A fitted model's guesses for known or invented materials.

Task: estimate the ML-DFT-r2SCAN result for monoclinic ordered Cs0.5Na0.5Ge0.5Si2.5As3 [P21/m].
Answer: bulk elastic modulus 24 GPa

Q: What does ML-DFT-r2SCAN give for hexagonal UReB3 [P63/mmc]?
A: The bulk elastic modulus is 261 GPa.

Task: estimate the ML-r²SCAN+U result for triclinic Al15VHf15SiO48 [P1].
Answer: bulk elastic modulus 206 GPa

Task: estimate the ML-DFT-r2SCAN result for rhombohedral Ba15Sr3Hf4Sc3 [R-3].
Answer: bulk elastic modulus 13 GPa